Machine-learning estimates, not calculations

| Formula | Functional | Remark | Result |
|---|---|---|---|
| Im-3m Na(110) on I41md NbAs(101) | surrogate r²SCAN+rVV10 | - | work of separation (WoS) 1.53 J/m2 |
| HoRh (110)/ZnAl2O4 (110) interface | surrogate r²SCAN+rVV10 | this method failed a lab check: work of separation | work of separation (WoS) 2.28 J/m2 |
| Pb (111) bonded to wolframite-type InTaO4 (010) | surrogate r²SCAN+rVV10 | this method failed a lab check: a work of adhesion's change between two substrates | interfacial cleavage energy 0.67 J/m2 |
| Cu (100)/WN (10-10) interface | surrogate r²SCAN+rVV10 | - | work of separation (WoS) 2.2 J/m2 |
| NdRhO3 (100)/InAs (110) interface | surrogate r²SCAN+rVV10 | - | work of separation (WoS) 1.29 J/m2 |
| VP (10-10)/TaB2 (10-12) interface | surrogate r²SCAN+rVV10 | - | work of separation (WoS) 2.7 J/m2 |
| Y2C (0001)/Pd3B (010) interface | surrogate r²SCAN+rVV10 | - | work of separation (WoS) 3.03 J/m2 |
| tetragonal HfO2 (100)/NiSi3P4 (100) interface | surrogate r²SCAN+rVV10 | - | work of separation (WoS) 0.75 J/m2 |
| P-31m BaSb2O6(10-12) on Cmc21 Bi2SiO5(100) | surrogate r²SCAN+rVV10 | - | work of separation (WoS) 1.67 J/m2 |
| Sn (100)/Zr3O (0001) interface | surrogate r²SCAN+rVV10 | - | work of separation (WoS) 3.21 J/m2 |
| Fm-3m NaCl(110) on R-3m KLaO2(10-14) | surrogate r²SCAN+rVV10 | - | work of separation (WoS) 0.42 J/m2 |
| Fm-3m SrO(100) on Pnma SrHfO3(010) | surrogate r²SCAN+rVV10 | - | work of separation (WoS) 1.2 J/m2 |